Estimates, from a fitted model

For each compound: ML-estimated elastic constant C33 [gigapascals]; ML-estimated Debye temperature [K]; ML-estimated volume per atom [Å^3]; ML-estimated modulus of rigidity [GPa]; ML-estimated linear thermal expansion coefficient [ppm/K]
Mg₀.₉₇Mn₀.₀₃O₂H₂ [P3̄m1, no. 164] = 49 570 8.20 37 14.5
Pt₃Ge = 290 240 14.82 59 11.4
LuSbS₄ = 77 230 23.1 22 11.1
Ni₂LuB₂N [I4/mmm, no. 139] = 330 390 10.33 90 8.8
Pt₂SiO₄ = 350 380 11.28 72 6.4
ZnTeO₄ = 310 470 11.24 73 7.3
VLuSe₄ = 76 190 23.6 19 11.7
MnRbI₃ = 33 110 38.9 6.3 30.7
Tl₂HfF₆ = 43 150 17.40 11 25.1
Ni₃CoTb₂ = 190 260 15.76 41 12.3
Zn2Co = 200 350 13.78 49 15.6
Fe₃NiBi₈O₁₆ = 130 250 14.83 29 11.0
Yb₀.₉Ba₀.₁ = 29 120 41.2 10 24.3
AgGe₂ = 130 250 19.46 26 16.9
Ba₀.₂₄Sr₁.₇₆ZnWO₆ = 230 360 12.70 56 11.0
Sc₄P₃ = 180 460 18.85 54 11.1
TiTeS = 41 230 23.0 21 16.0
MoSm₂O₆ = 220 380 13.51 51 9.0
KCoCl3 [P63/mmc] = 43 210 24.4 10 27.4
Mg₀.₇₅Be₀.₂₅As = 110 330 20.1 34 12.4
PbBiO2 = 140 180 18.84 25 15.2
EuCd4Pt2 = 140 190 20.9 29 14.7
Mg₀.₀₅₆Hf₀.₀₅₆Al₀.₄₄₄Ga₀.₄₄₄N = 330 670 11.32 100 4.3
SrH₂O₂ = 36 340 11.96 20 14.1
Ni₈CuLaGe₄ = 260 350 13.46 61 13.2
FeTl₃Br₅ = 30 120 31.9 7.7 26.1
Ni₂YbN₂C = 310 380 10.60 75 9.4
Tm₄Sr₃O₉ = 240 390 15.22 63 9.3
EuGe₂ = 100 240 23.3 28 15.8
Ca₀.₀₂₉Zr₀.₀₂₉In₀.₀₃₇₇Al₀.₉₀₄₃N = 320 820 10.96 110 4.4
MoCu₂ = 320 390 12.95 77 11.1
Mo₄WGeNb₂ = 420 420 15.88 120 6.9